Formula  Method  Remark  Hole barrier from the first layer into the second [eV]
Hg<sub>0.4375</sub>Zn<sub>0.5625</sub>S<sub>0.875</sub>Te<sub>0.125</sub>/InAs<sub>0.4375</sub>P<sub>0.5625</sub> heterojunction, coherently strained to (001)-oriented GaAs  ML-HSE06 + spin-orbit coupling  this method failed a lab check  -0.6
Al<sub>0.4375</sub>Ga<sub>0.5625</sub>Sb/aluminum antimonide heterojunction, coherently strained to (110)-oriented GaSb  ML-HSE06 + spin-orbit coupling  this method failed a lab check  0.2